Surrogate-model predictions

- zinc-blende SiC, complex formed by Cu at an interstitial site and F substituting for Si (Cu_i–F_Si): ML-predicted HSE06 binding energy (positive if they attract) (F_Si(-1) + Cu_i(+1) → F_Si–Cu_i(0)) 2.5 eV
- monoclinic HfO2 (No. 14), complex formed by a Hf monovacancy and Te substituting for O (V_Hf–Te_O): estimated HSE06 binding energy (positive if they attract) (Te_O(0) + v_Hf(-4) → Te_O–v_Hf(-4)) 2.5 eV
- corundum Al2O3, Cr_i diffusion, 2+ charge state: ML-estimated r²SCAN migration barrier 3.62 eV